# Properties predicted by machine learning for materials that may not exist (not first-principles results)

crystal & theory & remark & shift in threshold voltage [V] \\
\hline
a-SiO2/a-HfO2 (oxide layer: 75% Nb + 25% Po) & ML-r²SCAN & a learned potential made the glass; this method failed a lab check; the HfO2 is largely crystalline & -0.65 \\
a-SiO2/a-HfO2 (oxide layer: 50% Tm + 50% Nb) & ML-r²SCAN & a learned potential made the glass; this method failed a lab check; the HfO2 is largely crystalline & -0.08 \\
amorphous SiO2/HfO2 with an oxide layer of 50% Pr and 50% Zr & ML-r²SCAN & a learned potential made the glass; this method failed a lab check; the HfO2 is largely crystalline & -0.37 \\
a-SiO2/a-HfO2 (oxide layer: 75% C + 25% Te) & ML-r²SCAN & a learned potential made the glass; this method failed a lab check; the HfO2 is largely crystalline & -0.89 \\